All results below come from a machine-learned surrogate that estimates what the named method would give; none is a calculation or measurement. Some random noise has been added.

In this work, the neutral complex binding energy for a complex of a single Cu adatom and Mn occupying one Te site at nearest-neighbour separation in monolayer MoTe2 at the estimated HSE06 level is about 1.2 eV.
The value we adopt for the estimated HSE06 neutral binding energy (referenced to the two isolated neutral defects, positive if pairing is favoured) of one vanadium atom in place of a host Al atom paired with Sb on the As sublattice at nearest-neighbour distance in zinc-blende AlAs is 1.24 eV.
[estimated HSE06] The defect-defect binding energy for the 1NN complex of an adsorbed Cr atom with Se on the S sublattice in monolayer WS2 (remark: all defects neutral) is 0.8 eV.
With exchange and correlation described by estimated HSE06, the pair binding strength (energy by which the neutral pair lies below its separate neutral constituents) for a pair of adjacent defects in CeO2 (Fm-3m) comprising the Re_Ce substitutional defect and interstitial F is 1.04 eV.
Density functional theory with estimated HSE06 puts the binding energy (separated minus paired, all defects neutral) for the nearest-neighbour pair of Mo substituting for Si and the Cl_i defect in Si2N2O (Cmc21) at 3.00 eV.
Our estimated HSE06 estimate of the binding energy (energy released when two neutral defects form a neutral pair) for one S atom in place of a host Te atom with Si at a site normally held by Te as its nearest neighbour in ZnTe (F-43m) is 0.0 eV.
The estimated HSE06 functional places the defect-pair binding energy for the nearest-neighbour pair of the Ni interstitial and one Zn atom in an interstitial position in TiO2 (P42/mnm) (remark: all defects neutral) at -0.1 eV.
Checked the estimated HSE06 binding energy for an interstitial Na atom with Mn substituting for Zn as its nearest neighbour in InGaZnO4 (remark: all defects neutral) and got 0.26 eV.
For the neutral-pair binding energy of a pair of adjacent defects in ZrSiO4 comprising a single W interstitial and an extra Nb atom between lattice sites, estimated HSE06 yields 1.44 eV.
Entry for one Pd atom in an interstitial position directly beside interstitial Cr in diamond: estimated HSE06 pair binding strength (energy by which the neutral pair lies below its separate neutral constituents) = 3.32 eV.
The entry for interstitial Na next to a single Mg atom replacing Hf in HfSiO4 records the estimated HSE06 binding energy (cost of moving the two defects far apart, all species neutral) as 6.2 eV.
In estimated HSE06, the binding energy (drop in energy from two distant neutral defects to one neutral pair) associated with a single Nb interstitial with a single Mo interstitial as its nearest neighbour in cubic BN is about 3.6 eV.
What does estimated HSE06 give for the defect-pair binding energy of one W atom in an interstitial position trapped at a single O vacancy in HfSiO4 (remark: all defects neutral)? 3.7 eV.
The estimated HSE06 binding energy (cost of moving the two defects far apart, all species neutral) for interstitial Ti captured by a vacant F site in CaF2 is 0.3 eV.
Result for one Pt atom in place of a host Si atom directly beside one Mn atom in place of a host Si atom in β-Si3N4, estimated HSE06 level, pair dissociation energy (energy needed to split the neutral pair into isolated neutral defects): 2.1 eV.
